Estimated by a model fitted to DFT

* PtTe2(0001) (P-3m1)/FeNi3(110) (Pm-3m) junction: ML-estimated r²SCAN+rVV10 ideal work of separation 2.19 J m-2
* Sr3GaN3(10-11) (P63/m)/TiO2(100) (P42/mnm) junction: ML-estimated r²SCAN+rVV10 ideal work of separation 0.98 J m-2
* Li(110) (Im-3m)/BaZnF4(010) (Cmc21) junction: ML-estimated r²SCAN+rVV10 (remark: this method failed a lab check: work of separation) ideal work of separation 0.76 J m-2
* SrSi6N8(100) (Imm2)/ThOTe(001) (P4/nmm) junction: ML-estimated r²SCAN+rVV10 ideal work of separation 0.47 J m-2
* Fm-3m Ag(111) on Fd-3m TiW(110) [bcc (110)]: ML-estimated r²SCAN+rVV10 ideal work of separation 2.92 J m-2
* I4/mmm Ba2SnO4(001) on I-4 Cu2ZnGeTe4(001): ML-estimated r²SCAN+rVV10 ideal work of separation 0.94 J m-2
* YZn(111) (Pm-3m)/Pt2B(10-10) (P63/mmc) junction: ML-estimated r²SCAN+rVV10 ideal work of separation 3.8 J m-2
* NdCd(110) (Pm-3m)/TeO3(01-12) (R-3c) junction: ML-estimated r²SCAN+rVV10 (remark: this method failed a lab check: work of separation) ideal work of separation 4.89 J m-2
* Pnma Ni2Si(100) on C2/m As2Te3(001): ML-estimated r²SCAN+rVV10 (remark: this method failed a lab check: work of separation) ideal work of separation 1.87 J m-2
* P4/mmm TiAl(101) on Fm-3m ZrO2(111): ML-estimated r²SCAN+rVV10 (remark: this method failed a lab check: work of separation) ideal work of separation 1.83 J m-2
* Ta3Al2C(100) (P4132)/Nb5Se4(100) (I4/m) junction: ML-estimated r²SCAN+rVV10 ideal work of separation 1.68 J m-2
* Ti5Se4(100) (I4/m)/NbTe4(110) (P4/mcc) junction: ML-estimated r²SCAN+rVV10 ideal work of separation 1.08 J m-2
* Ti6Ge5(010) (Ibam)/TaGe2(10-11) (P6222) junction: ML-estimated r²SCAN+rVV10 ideal work of separation 3.21 J m-2
* P-421m BaSe3(100) on P63mc CdSe(0001)A: ML-estimated r²SCAN+rVV10 ideal work of separation 0.76 J m-2
* AuZn(110) (Pm-3m)/Co(110) (Fm-3m) junction: ML-estimated r²SCAN+rVV10 ideal work of separation 3.22 J m-2
* FeNi3(100) (Pm-3m)/Si(100) (Fd-3m) junction: ML-estimated r²SCAN+rVV10 (remark: this method failed a lab check: work of separation) ideal work of separation 3.63 J m-2